Surrogate-model predictions for materials that may not exist

amorphous Al44Cu42P14 oxide was studied in ML-r2SCAN+rVV10 (remark: a learned potential made the glass), where its density equals 3.80 g/cm³.
amorphous Si57K38Li5 oxide was studied in ML-r2SCAN+rVV10 (remark: a learned potential made the glass), where its density equals 2.31 g/cm³.
amorphous Si0.68Ti0.17Al0.15O0.77N0.77 was studied in ML-r2SCAN+rVV10 (remark: a learned potential made the glass), where its density equals 3.02 g/cm³.
Within ML-r2SCAN+rVV10, amorphous (Ta2O5)0.418(GeO2)0.582 (remark: a learned potential made the glass) is found to have a density of 6.08 g/cm³.
Within ML-r2SCAN+rVV10, amorphous Ag24Nb6Te70 (remark: a learned potential made the glass) is found to have a density of 6.65 g/cm³.
Within ML-r2SCAN+rVV10, amorphous (SnO2)0.597(ZrO2)0.298(Ta2O5)0.061(In2O3)0.044 (remark: a learned potential made the glass) is found to have a density of 6.48 g/cm³.
Within ML-r2SCAN+rVV10, amorphous Lu60Ga4Ge14Sb22 (at.%) (remark: a learned potential made the glass) is found to have a density of 10.08 g/cm³.
Within ML-r2SCAN+rVV10, amorphous Nb0.96Sn0.04O1.653N0.551 (remark: a learned potential made the glass) is found to have a density of 4.80 g/cm³.
amorphous Zn0.38Hf0.33Zr0.29Ox was studied in ML-r2SCAN+rVV10 (remark: a learned potential made the glass), where its density equals 7.06 g/cm³.
Within ML-r2SCAN+rVV10, amorphous Si14As22Te64 (at.%) (remark: a learned potential made the glass) is found to have a density of 5.00 g/cm³.
Within ML-r2SCAN+rVV10, amorphous Lu13In13Se74 (at.%) (remark: a learned potential made the glass) is found to have a density of 5.65 g/cm³.
amorphous (Bi2O3)0.556(SnO2)0.413(Y2O3)0.032 was studied in ML-r2SCAN+rVV10 (remark: a learned potential made the glass), where its density equals 7.84 g/cm³.
glassy aluminum phosphorus oxynitride (P/(Al+P) = 0.44, N/(N+O) = 0.24) was studied in ML-r2SCAN+rVV10 (remark: a learned potential made the glass), where its density equals 2.90 g/cm³.
amorphous (Ta2O5)0.8(Al2O3)0.2 was studied in ML-r2SCAN+rVV10 (remark: a learned potential made the glass), where its density equals 6.87 g/cm³.
Within ML-r2SCAN+rVV10, amorphous Ta94P6 oxide (remark: a learned potential made the glass) is found to have a density of 7.11 g/cm³.
Within ML-r2SCAN+rVV10, amorphous (SnO2)0.5(GeO2)0.23(SiO2)0.16(WO3)0.11 (remark: a learned potential made the glass) is found to have a density of 5.24 g/cm³.